Machine-learning estimates, not calculations

Crystal	Functional	Work of separation [J/m²]
P63/mmc Ti3SiC2(0001) on Cmcm HfGe2(010)	ML-estimated r2SCAN+rVV10	4.63